Properties predicted by machine learning for materials that may not exist:

ML-r2SCAN with hybrid band edges run on a-Nb0.9La0.1O2.4/Si3Ge stack (remark: a learned potential made the glass; this method failed a lab check) finished: conduction band offset ΔEc (positive if lower in Si3Ge) = 0.45 eV
ML-r2SCAN with hybrid band edges run on amorphous Sc2Zr2O7 on InGaAs2 (remark: a learned potential made the glass; this method failed a lab check) finished: conduction band offset ΔEc (positive if lower in InGaAs2) = 2.56 eV
ML-r2SCAN with hybrid band edges run on a-Sm0.9Al0.1O1.09N0.27/InGaSb2 stack (remark: a learned potential made the glass; this method failed a lab check; 4f levels left out) finished: conduction band offset ΔEc (positive if lower in InGaSb2) = 2.23 eV
ML-r2SCAN with hybrid band edges run on a-Si0.7Ga0.3O1.85/InGaAs2 stack (remark: a learned potential made the glass; this method failed a lab check) finished: conduction band offset ΔEc (positive if lower in InGaAs2) = 3.26 eV
ML-r2SCAN with hybrid band edges run on a-Si0.8Y0.2O1.16N0.5/Si stack (remark: a learned potential made the glass; this method failed a lab check) finished: conduction band offset ΔEc (positive if lower in Si) = 2.14 eV
ML-r2SCAN with hybrid band edges run on a-Ge0.7Hf0.3O2/4H-SiC stack (remark: a learned potential made the glass; this method failed a lab check) finished: conduction band offset ΔEc (positive if lower in 4H-SiC) = 0.35 eV
ML-r2SCAN with hybrid band edges run on a-Al0.8Sr0.2O1.4/GaN stack (remark: a learned potential made the glass; this method failed a lab check) finished: conduction band offset ΔEc (positive if lower in GaN) = 2.40 eV
ML-r2SCAN with hybrid band edges run on amorphous Zr0.8Ra0.2O1.8 on GaN (remark: a learned potential made the glass; this method failed a lab check) finished: conduction band offset ΔEc (positive if lower in GaN) = 1.58 eV